Formula	Method	Remark	Static dielectric constant
amorphous Ti20As25Zn55	ML-DFT-r2SCAN	a learned potential made the glass	18.5
amorphous zirconium aluminum lanthanum yttrium oxide (Al/(Zr+Al+La+Y) = 0.37, La/(Zr+Al+La+Y) = 0.14, Y/(Zr+Al+La+Y) = 0.07)	ML-DFT-r2SCAN	a learned potential made the glass	18.3
amorphous lutetium niobium titanium oxide (Nb/(Lu+Nb+Ti) = 0.28, Ti/(Lu+Nb+Ti) = 0.27)	ML-DFT-r2SCAN	a learned potential made the glass	20.3
a-AlSiON (28.8 at.% Al, 14.8 at.% Si, 23.1 at.% O and 33.2 at.% N)	ML-DFT-r2SCAN	a learned potential made the glass	9.2
a-SiCaLuON (33.5 at.% Si, 5.5 at.% Ca, 3.4 at.% Lu, 17.3 at.% O and 40.3 at.% N)	ML-DFT-r2SCAN	a learned potential made the glass	9.5
amorphous Pb62Ba38 oxide	ML-DFT-r2SCAN	a learned potential made the glass	15.5
a-Se-As-In (29 at.% As and 27 at.% In, balance Se)	ML-DFT-r2SCAN	a learned potential made the glass	17.9
amorphous Pb64Ba24Bi12 oxide	ML-DFT-r2SCAN	a learned potential made the glass	16.5
amorphous Zn42Mn30Si28 oxide	ML-DFT-r2SCAN	a learned potential made the glass	10.0
a-SiNbON (35.3 at.% Si, 5.3 at.% Nb, 10.7 at.% O and 48.7 at.% N)	ML-DFT-r2SCAN	a learned potential made the glass	9.7
amorphous silicon indium boron oxide (In/(Si+In+B) = 0.26, B/(Si+In+B) = 0.09)	ML-DFT-r2SCAN	a learned potential made the glass	6.16
amorphous hafnium strontium barium silicon oxide (Sr/(Hf+Sr+Ba+Si) = 0.35, Ba/(Hf+Sr+Ba+Si) = 0.15, Si/(Hf+Sr+Ba+Si) = 0.05)	ML-DFT-r2SCAN	a learned potential made the glass	14.5
amorphous Zn44Ta29Pb24Nb3 oxide	ML-DFT-r2SCAN	a learned potential made the glass	19.2
a-Sb-Mg-Se (34 at.% Mg and 31 at.% Se, balance Sb)	ML-DFT-r2SCAN	a learned potential made the glass	20.3
amorphous aluminum lutetium hafnium oxide (Lu/(Al+Lu+Hf) = 0.25, Hf/(Al+Lu+Hf) = 0.14)	ML-DFT-r2SCAN	a learned potential made the glass	11.5
amorphous aluminum boron tellurium silicon oxide (B/(Al+B+Te+Si) = 0.3, Te/(Al+B+Te+Si) = 0.19, Si/(Al+B+Te+Si) = 0.12)	ML-DFT-r2SCAN	a learned potential made the glass	7.18